Learned estimates of DFT results (not first-principles results)

ML-r2SCAN run on scandium dihydrogen phosphate (space group R3c, rhombohedral) finished: speed of longitudinal sound waves = 5.70 km s⁻¹
ML-r2SCAN+U+rVV10 and HSE06 run on VTa₂F₁₂ (space group P1̄, triclinic) finished: refr. index = 1.505
ML-r2SCAN run on B3Pd4Ru (space group C2/m) finished: R(450 nm) = 49.7 %
ML-r2SCAN+rVV10 run on PaOCl₃ (space group C2/m, monoclinic) finished: electron DOS mass mde = 27 mₑ
ML-r2SCAN+rVV10 and r2SCAN run on Au₂SrSiS₄ (space group I222, orthorhombic) finished: maximum effective transverse piezoelectric stress constant of a clamped thin film = 0.77 C m⁻²
ML-r2SCAN run on PtRh₃B₂ (space group Pm, monoclinic) finished: elastic stiffness constant C11 = 327 GPa
ML-r2SCAN run on Co₂SrP₂ (space group P4/mbm, tetragonal) finished: CIE L* = 72.7
ML-r2SCAN run on Bi₅Sc₆Sb (space group C2/m, monoclinic) finished: worst-axis ρ0λ = 52 ×10⁻¹⁶ Ω m²
ML-r2SCAN+rVV10 run on V₃Si(100) [Pm3̄n] on a MnIr(101) [P4/mmm] substrate finished: Φ(V₃Si) − Φ(MnIr) = -0.95 eV
ML-r2SCAN run on Ca2Ag4Al3 (space group I4/mcm) finished: imaginary part of the interband dielectric function at 2 eV = 15.9
ML-r2SCAN run on HgRe₄Cu₄MgSb₁₆ (space group Amm2, orthorhombic) finished: mean atomic volume = 22.9 Å³ per atom
ML-r2SCAN run on Ir₃Ni₂Al₄BeTa₂ (space group Amm2, orthorhombic) finished: elastic stiffness constant C33 = 346 GPa
ML-r2SCAN+U shifted to the HSE06 gap run on FeLaGeO4 (space group Imma) finished: estimated energy difference ΔE (absorption onset minus band gap) = 0.200 eV
ML-r2SCAN run on Ru₄YNa₂P₄ (space group I4/mmm, tetragonal) finished: imaginary part of the interband dielectric function at 3 eV = 10.0
ML-r2SCAN run on BaAs₃ (space group P4/mmm, tetragonal) finished: absorptive part ε2 of the interband dielectric function averaged from 800 to 2500 nm = 5.1
ML-r2SCAN+rVV10 run on silver bismuth sulfide (space group C2/c, monoclinic) finished: energy separation between the two highest valence bands = 0.067 eV
ML-r2SCAN run on SnPtZnHf (space group P4/m, tetragonal) finished: SOC-corrected cohesive energy = 4.50 eV/atom
ML-r2SCAN0 run on Ge₁₉Gd₄Cl₄ (space group P4̄3n, cubic) finished: estimated Eg (direct) = 1.31 eV
ML-r2SCAN+rVV10 run on MgSrS₂ (space group Pmmn, orthorhombic) finished: electron effective mass along c = 0.76 mₑ
ML-r2SCAN+D4 run on Pt₄Ag₇KCl₂₄ (space group Pbcn, orthorhombic) finished: mean atomic volume = 24.0 Å³ per atom
ML-r2SCAN+rVV10 run on W2Fe2GaSb (space group I-42d) finished: electron effective mass along c = 0.59 mₑ
ML-r2SCAN+rVV10 shifted to the HSE06 gap run on Li₂Ca₃C₃O₉F₂ (space group Cc, monoclinic) finished: α_dir(589 nm) = 0.0 per μm
ML-r2SCAN run on Ti₄Lu₂S₂O₁₇ (space group P1, triclinic) finished: Eb (electron polaron) = 381 meV
ML-r2SCAN+rVV10 run on YSi₂(112̄0) [P6/mmm] on an Y₅Ge₃(0001) [P6₃/mcm] substrate finished: Φ(YSi₂) − Φ(Y₅Ge₃) = 1.44 eV
ML-r2SCAN+rVV10 run on Li₂BeSiCu₂Se₂ (space group Fmm2, orthorhombic), T = 300 K finished: median lifetime of heat-carrying phonons = 10.9 ps
ML-r2SCAN run on Mg₂Y₅B₅S₇O₇F₆ (space group P1̄, triclinic) finished: ionic dielectric constant = 6.2
ML-r2SCAN+U shifted to the HSE06 gap run on K4U3MoO12 (space group I4/mmm) finished: α_dir(589 nm) = 0.1 per μm
ML-r2SCAN run on Ca₅In₁₃Ge₂Au₅ (space group Immm, orthorhombic) finished: R(550 nm) = 65.8 %
ML-r2SCAN+rVV10 run on C₂₀H₂₄CuN₂S₄ (space group P1̄, triclinic) finished: bulk modulus divided by modulus of rigidity = 2.42
ML-r2SCAN+rVV10 run on MnMg₂Se₃ (space group Imm2, orthorhombic), (010) surface finished: mean of the two principal surface stresses (tension positive) = 0.12 N/m
ML-r2SCAN run on Ag3Ir(CN)6 (space group P-31m) finished: phonon band center = 519 cm⁻¹
ML-r2SCAN run on HfLaSr₂O₆ (space group P2₁/c, monoclinic) finished: universal elastic anisotropy index = 0.233